1. Zr6GeTe2 in P-62m: ML-r2SCAN meta-GGA bulk modulus 120 GPa
2. LiMo2O3(OH) in Cm: ML-r²SCAN+U bulk modulus 116 GPa
3. Ba2YGaHg2S21 in Cc: ML-r²SCAN+rVV10 bulk modulus 25 GPa
4. SrRhZn5 in P4/mmm: ML-r2SCAN meta-GGA bulk modulus 63 GPa
5. C10H10CdBr4N2 in C2/c: ML-r²SCAN+rVV10 bulk modulus 19 GPa
6. Ta4SnC2As in P-6m2: ML-r2SCAN meta-GGA bulk modulus 205 GPa
7. YSc2Nb3Ge3 in P-3m1: ML-r2SCAN meta-GGA bulk modulus 113 GPa
8. Ge9H14O4Te in P-1: ML-r²SCAN+rVV10 bulk modulus 9 GPa
9. Ca3Tl4Si4Pb6O19 in Pnma: ML-r²SCAN+rVV10 bulk modulus 46 GPa
10. Ca12Mg2ZnPt2Pb6 in R3: ML-r2SCAN meta-GGA bulk modulus 37 GPa
11. Ti5ZrAl6 in Immm: ML-r2SCAN meta-GGA bulk modulus 116 GPa
12. Rh4Co3 in I4/mmm: ML-r2SCAN meta-GGA bulk modulus 229 GPa
13. Co4CO in I4_1md: ML-r2SCAN meta-GGA bulk modulus 210 GPa
14. Sr3MnCuSi3Ru in I-4m2: ML-r2SCAN meta-GGA bulk modulus 49 GPa
15. Ca5Au2Zn in I4/mcm: ML-r2SCAN meta-GGA bulk modulus 36 GPa
16. Y3MnAlS7 in P6_3: ML-r2SCAN meta-GGA bulk modulus 64 GPa
17. Sb3Cu4Sn4 in Immm: ML-r2SCAN meta-GGA bulk modulus 73 GPa
18. HfGa6Pd2Se12 in P-1: ML-r2SCAN meta-GGA bulk modulus 33 GPa
19. CaZr2Zn3 in P4/mmm: ML-r2SCAN meta-GGA bulk modulus 76 GPa
20. Sc4Ti2Mn2Ga7Ir in Imm2: ML-r2SCAN meta-GGA bulk modulus 102 GPa
21. Sc6Fe9Co3Sn14C2 in R3: ML-r2SCAN meta-GGA bulk modulus 88 GPa
22. Ni7Pd2 in Immm: ML-r2SCAN meta-GGA bulk modulus 204 GPa
23. AgAuSe in Pnc2: ML-r²SCAN+rVV10 bulk modulus 35 GPa
24. LaH2CP2O6 in C2/m: ML-r2SCAN meta-GGA bulk modulus 55 GPa
25. Ca7SiN6 in Pbcn: ML-r2SCAN meta-GGA bulk modulus 94 GPa
26. NdYO2(CN2) in P3m1: ML-r2SCAN meta-GGA bulk modulus 118 GPa
27. BaCu5AuP2 in P4/mmm: ML-r2SCAN meta-GGA bulk modulus 81 GPa
28. Cl2Mg4RhPt in P3m1: ML-r2SCAN meta-GGA bulk modulus 42 GPa
29. BaCa14Pd in P4/mmm: ML-r2SCAN meta-GGA bulk modulus 16 GPa
30. Mg3Pt4Sn4 in Immm: ML-r2SCAN meta-GGA bulk modulus 103 GPa
31. Y6CdP2S3 in P2: ML-r2SCAN meta-GGA bulk modulus 81 GPa
32. YBPt6 in P4/mmm: ML-r2SCAN meta-GGA bulk modulus 223 GPa